{"formula": "Ca2O2(TeO3)", "sg": "P-1, no. 2", "xc": "ML-r2SCAN+U+rVV10", "ΔEf [eV per atom]": -2.38}
{"formula": "melt-quenched amorphous 84.5HfO2–7Al2O3–8.6SrO (mol%)", "xc": "ML-r2SCAN+rVV10", "remark": "a learned potential made the glass", "ρ [g/cm^3]": 8.42}
{"formula": "SrRh6Sn6", "sg": "C2/m, no. 12", "xc": "ML-r²SCAN", "ΔEf [eV per atom]": -0.53}
{"formula": "LaF", "sg": "R-3, no. 148", "xc": "ML-r²SCAN", "ΔEf [eV per atom]": -2.87}
{"formula": "a-Pr2Si2O7/GaP interface", "xc": "ML-r2SCAN with hybrid band edges", "remark": "a learned potential made the glass; this method failed a lab check; 4f levels left out", "conduction-band offset (insulator minus the semiconductor) [eV]": 2.14}
{"formula": "MgBa2Te3", "sg": "Cc", "case": "interstitial H", "xc": "an ML model of the study of a defect (r2SCAN+rVV10, against HSE06's band edges)", "remark": "further charges may be stable", "E_form (mid-gap Fermi level, growth conditions favoring the defect) [eV]": 1.57}
{"formula": "Li2Se(110) (Fm-3m)/InSe(0001) (R3m) interface", "xc": "ML-r2SCAN+rVV10", "remark": "this method failed a lab check", "ideal work of separation (W_sep) [J/m²]": 0.23}
{"formula": "Sc2Ti3CoSi2C2", "sg": "C2/m", "xc": "ML-HSE06", "estimated Eg [eV]": 0.00}
{"formula": "K9Rb3Ta4H32", "sg": "I-42m, no. 121", "xc": "ML-r²SCAN", "mh* [m0]": 14.4}
{"formula": "melt-quenched amorphous 56Ta2O5–44B2O3 (mol%)", "xc": "ML-r2SCAN+rVV10", "remark": "a learned potential made the glass", "Young's modulus E [GPa]": 72}
{"formula": "SnTi3O7", "sg": "P2_1/m, no. 11", "case": "(101) facet, from the bulk band edges", "xc": "ML-HSE06", "E_vac − E_VBM [eV]": 6.40}
{"formula": "largely disordered ZrNb deposited on a-ZrO2, interfacial oxygen 4.5 nm⁻²", "xc": "ML-r²SCAN", "remark": "a learned potential made the glass; this method failed a lab check", "EWF [eV]": 3.59}
{"formula": "Pr2C2Se", "sg": "P4/n", "xc": "ML-r²SCAN", "compression modulus [GPa]": 81}
{"formula": "Cd2GeAs4", "sg": "Pnma, no. 62", "case": "interstitial P", "xc": "an ML model of the study of a defect (r2SCAN, against HSE06's band edges)", "remark": "further charges may be stable", "E_form (mid-gap Fermi level, growth conditions favoring the defect) [eV]": 2.40}
{"formula": "Fe4W2S9O3", "sg": "P4_2/mnm, no. 136", "xc": "ML-r²SCAN", "remark": "without LO-TO splitting", "top zone-centre optical mode [cm⁻¹]": 776}
{"formula": "Y4BaIr", "sg": "Cmmm, no. 65", "case": "(001) facet", "xc": "ML-r²SCAN", "workfunction [eV]": 2.65}
{"formula": "Sr3La(CN2)2F5", "sg": "Cm, no. 8", "case": "F vacancy migration, ion charge: -1, path: the easiest", "xc": "ML-r2SCAN on a learned potential's paths", "diffusion barrier [eV]": 0.65}
{"formula": "La2WSiO8", "sg": "P2_1/c, no. 14", "xc": "ML-HSE06", "estimated Eg [eV]": 4.92}
{"formula": "VF5", "sg": "Pnma, no. 62", "xc": "ML-r2SCAN and r2SCAN+rVV10", "static εr": 6.01}
{"formula": "Sm2O2S(0001) (P-3m1)/ThTe(111) (Pm-3m) interface", "xc": "ML-r2SCAN+rVV10", "remark": "this method failed a lab check", "ideal work of separation (W_sep) [J/m²]": 1.73}
{"formula": "Ca3Ga3Ge2NbO14", "sg": "P321, no. 150", "case": "(10-10) facet, from the bulk band edges", "xc": "ML-r²SCAN", "E_vac − E_VBM [eV]": 8.02}
{"formula": "ZnCdSb", "sg": "F-43m, no. 216", "case": "(111) facet", "xc": "ML-r²SCAN", "surface energy [J/m²]": 0.29}
{"formula": "In(101) (I4/mmm)/TaC(100) (Fm-3m) interface", "xc": "ML-r2SCAN+rVV10", "remark": "this method failed a lab check", "ideal work of separation (W_sep) [J/m²]": 1.23}
{"formula": "interface of β-Al1.5In0.25Ga0.25O3 with β-Al0.25In0.5Ga1.25O3 on a (001) β-Al1.5In0.25Ga0.25O3 substrate", "xc": "an ML model of a dielectric-dependent hybrid with spin–orbit coupling", "remark": "this method failed a lab check", "valence-band offset (first layer minus the second layer) [eV]": -0.53}
{"formula": "Cu3Au(111)/phosphorene monolayer", "xc": "ML-r2SCAN+rVV10 with HSE06 band edges", "remark": "this method failed a lab check", "n-SBH [eV]": 0.45}
{"formula": "a-SiO2/a-HfO2 interface with Li–Ge oxide interlayer (cation ratio 75:25)", "xc": "ML-r²SCAN", "remark": "a learned potential made the glass; this method failed a lab check; the HfO2 is largely crystalline", "change in threshold voltage [V]": -0.713}
{"formula": "ScAlN2(100) (Pmc2_1) [wurtzite (11-20)]/MoSe2(0001) (P6_3/mmc) junction, fit 2", "xc": "ML-r2SCAN+rVV10 with HSE06 band edges", "valence-band offset (film minus the substrate) [eV]": 0.20}
{"formula": "HfCrNi6", "sg": "P4/mmm, no. 123", "xc": "ML-r²SCAN", "estimated Eg [eV]": 0.00}
{"formula": "MgGa2SiN4", "sg": "I-42m, no. 121", "xc": "ML-HSE06", "estimated Eg [eV]": 4.18}
{"formula": "fcc Cu", "case": "dilute Ca impurity", "xc": "ML-r²SCAN", "solution energy referenced to the solute's elemental chemical potential [eV]": 1.51}
{"formula": "Y4Au", "sg": "I4/mmm, no. 139", "case": "(102) facet", "xc": "ML-r²SCAN", "surface energy [J/m²]": 1.01}
{"formula": "Pmn21 Cu2HgSiS4(010) on P63/mmc CaIn2P2(0001)", "xc": "ML-r2SCAN+rVV10 with HSE06 band edges", "valence-band offset (film minus the substrate) [eV]": -1.07}